Machine-learning estimates for real and hypothetical materials (not first-principles results).

ML-r2SCAN+rVV10 run on non-crystalline Te0.34Se0.31In0.23Zr0.12 (remark: a learned potential made the glass) finished: formation energy = -0.53 eV/atom
ML-r2SCAN run on H-terminated diamond(111) with a Co overlayer finished: interface energy = 2.00 J/m²